cubic intermetallic Mn3Pt (Pm-3m, #221) by ML-r2SCAN => free-carrier plasma frequency 4.22 eV
tetragonal intermetallic ScHfPt (P4/nmm, #129) by ML-r2SCAN => free-carrier plasma frequency 3.48 eV
tetragonal intermetallic La2Ir3ZnGa4 (P-4m2, #115) by ML-r2SCAN => free-carrier plasma frequency 4.01 eV
hexagonal intermetallic CaYAl (P63/mmc, #194) by ML-r2SCAN => free-carrier plasma frequency 1.36 eV
cubic intermetallic ScCo2Al (Fm-3m, #225) by ML-r2SCAN, from the Fermi surface => average plasma frequency 2.90 eV
tetragonal intermetallic MnCo5Ga4 (P4/mmm, #123) by ML-r2SCAN => free-carrier plasma frequency 3.63 eV
monoclinic intermetallic Mn3Pd2Zn (C2/m, #12) by ML-r2SCAN => free-carrier plasma frequency 2.89 eV
MgPt3Cu2 (P6/mmm) by ML-r2SCAN => free-carrier plasma frequency 5.03 eV
Mo2FeB2 (Immm) by ML-r2SCAN => free-carrier plasma frequency 3.78 eV
tetragonal Pu3Si4Ga (P4/mmm, #123) by ML-r2SCAN => free-carrier plasma frequency 1.64 eV
monoclinic lanthanum scandium sulfide (La3Sc2S7) (C2/m, #12) by ML-r2SCAN => free-carrier plasma frequency 1.75 eV
monoclinic NMo5B4 (C2/m, #12) by ML-r2SCAN => free-carrier plasma frequency 4.53 eV
hexagonal titanium lead sulfide (Ti5Pb3S) (P63/mcm, #193) by ML-r2SCAN => free-carrier plasma frequency 2.08 eV
tetragonal intermetallic Zr3Au2CuAl3 (P-4, #81) by ML-r2SCAN => free-carrier plasma frequency 1.85 eV
tetragonal intermetallic TiFe2Zn (P4/mmm, #123) by ML-r2SCAN => free-carrier plasma frequency 4.28 eV
orthorhombic intermetallic BaPtIn3 (Pnma, #62) by ML-r2SCAN => free-carrier plasma frequency 3.24 eV